Within ML-r2SCAN+rVV10, Sn4V4Re2O25 [P-1, No. 2] is found to have a crystal binding energy relative to isolated atoms of 5.5 eV per atom.
Within ML-r2SCAN meta-GGA, Sc12Ni6Sn [Im-3, No. 204] is found to have a crystal binding energy relative to isolated atoms of 4.6 eV per atom.
Pt2Ni3Si [Fmmm, No. 69] was studied in ML-r2SCAN meta-GGA, where its crystal binding energy relative to isolated atoms equals 5.3 eV per atom.
Within ML-r2SCAN meta-GGA, NaSr2MnO6 [P2_1/c, No. 14] is found to have a crystal binding energy relative to isolated atoms of 4.7 eV per atom.